Surrogate-model predictions

compound	case	method	result
anatase TiO2	Be on Ti's site next to a vacancy of Ti	ML-estimated HSE06	reaction energy gain for Be_Ti(0) + v_Ti(0) → Be_Ti–v_Ti(0) 1.08 eV
silicon	nearest-neighbor pair of interstitial Cl and substitutional F on the Si sublattice	ML-predicted HSE06	charge-neutral pair binding energy 2.9 eV